PdMg₂Sc (001) [Cmcm, orthorhombic]
functional: ML-RPBE
H adsorption energy (RPBE): -0.57 eV